Estimates, from a fitted model

Be₂.₉Zn₀.₁N₂ (space group Ia3̄)? ML-estimated band gap energy is 2.71 electron-volts.

HfTl₁.₈Rb₀.₂PbSe₄? ML-estimated band gap energy is 1.25 electron-volts.